1. Ta3SiO2 (P6_3/mmc): ML-DFT-r2SCAN shear modulus 90 GPa
2. Ca3ZnO4 (Cmmm): ML-DFT-r2SCAN bulk modulus 127 GPa
3. Y6Ga2O (Fm-3m): ML-DFT-r2SCAN bulk modulus 65 GPa
4. Ni4Al3Si (P-3m1), Al vacancy hopping, path: the easiest: ML-r2SCAN on a learned potential's paths migration barrier 0.89 eV
5. AgCdBi (Pnma): ML-DFT-r2SCAN bulk modulus 54 GPa
6. RbAcSiTe4 (P2_1/m), Si vacancy hopping, ion charge: 1, path: the easiest: ML-HSE06 on a learned potential's paths migration barrier 0.98 eV
7. bismuth (Bi) (R-3m), Mg in dilute solid solution: ML-r2SCAN+rVV10 heat of solution from its element 0.38 eV
8. interface of ZnxCd1−xSe (x = 0.375) with In0.0625Al0.5625Ga0.375Sb (substrate: GaSb(001)): ML-HSE06 with spin–orbit coupling (remark: this method failed a lab check) hole barrier from the first layer into the second -1.21 eV
9. Ge26Sb8Te28Se38 glass: an ML model of a learned potential density 4.79 g/cm³
10. Tl2WO4 (Fd-3m): ML-DFT-r2SCAN estimated band gap 3.56 eV
11. Ba3TaAs3O13 (P-1): ML-DFT-HSE06 estimated band gap 5.51 eV
12. Mg3Ta2O8 (Cmce): ML-r2SCANh energy of formation -3.08 eV per atom
13. amorphous Ge56Sb8Te25Se11: ML-r2SCAN+rVV10 (remark: a learned potential made the glass) Young's modulus 39.0 GPa
14. Fm-3m Rb2O(111) on Pm-3m SrHg(111): ML-r2SCAN+rVV10 (remark: this method failed a lab check) work of separation 0.71 J/m²
15. VTePdO4 (C2/m): ML-r2SCAN+rVV10 bulk modulus 57 GPa
16. amorphous La78Sr15B7 oxynitride with 45% N: ML-r2SCAN+rVV10 (remark: a learned potential made the glass) density 5.72 g/cm³